Crystal & Symmetry & Method & Efficiency of an ideal solar cell 0.5 μm thick by direct absorption [%] \\
\hline
AgSc(SiO3)2 & C2/c & ML-r2SCAN shifted to the HSE06 gap & 0 \\